## film of Pt3Sn(111) on PbWO4(101) (scheelite type)
ML-r2SCAN+rVV10 results
remark: this method failed a lab check
work of separation: 0.63 J/m²

## film of Zn(0001) on YVO4(100) (zircon type)
ML-r2SCAN+rVV10 results
remark: this method failed a lab check
work of separation: 0.47 J/m²

## film of Pb(001) on Ta-terminated Ta2B(001) (CuAl2 type)
ML-r2SCAN+rVV10 results
remark: this method failed a lab check
work of separation: 2.45 J/m²

## film of Zr(0001) on PdSi(111) (MnP type)
ML-r2SCAN+rVV10 results
remark: this method failed a lab check
work of separation: 3.94 J/m²

## film of Bi(0001) on Mg-terminated KMgF3(001) (cubic perovskite type)
ML-r2SCAN+rVV10 results
remark: this method failed a lab check
work of separation: 0.23 J/m²

## film of CoAl(110) on Nb2C(01−12) (anti-CdI2 type)
ML-r2SCAN+rVV10 results
remark: this method failed a lab check
work of separation: 3.35 J/m²

## film of Cd(0001) on ThO2(110) (fluorite type)
ML-r2SCAN+rVV10 results
remark: this method failed a lab check
work of separation: 0.79 J/m²

## Ir(111) on Mo2C(101) (ζ-Fe2N structure)
ML-r2SCAN+rVV10 results
remark: this method failed a lab check
work of separation: 4.45 J/m²

## film of Ru(0001) on Si-terminated V3Si(111) (A15 type)
ML-r2SCAN+rVV10 results
remark: this method failed a lab check
work of separation: 4.72 J/m²

## Os(0001) on Li2CO3(001) (zabuyelite structure)
ML-r2SCAN+rVV10 results
remark: this method failed a lab check
work of separation: 0.46 J/m²

## Pd(001) on Ta2Si(112) (CuAl2 structure)
ML-r2SCAN+rVV10 results
remark: this method failed a lab check
work of separation: 5.00 J/m²

## film of Ga(010) on Ta2Si(101) (CuAl2 type)
ML-r2SCAN+rVV10 results
remark: this method failed a lab check
work of separation: 3.07 J/m²

## film of Re(0001) on MoB(110) (α-MoB type)
ML-r2SCAN+rVV10 results
remark: this method failed a lab check
work of separation: 4.74 J/m²

## film of Ir(001) on MgTiO3(10−14) (ilmenite type)
ML-r2SCAN+rVV10 results
remark: this method failed a lab check
work of separation: 1.41 J/m²

## film of CuZn(110) on LiF(110) (rock salt type)
ML-r2SCAN+rVV10 results
remark: this method failed a lab check
work of separation: 0.48 J/m²

## film of Rh(111) on HfC(001) (rock salt type)
ML-r2SCAN+rVV10 results
remark: this method failed a lab check
work of separation: 3.62 J/m²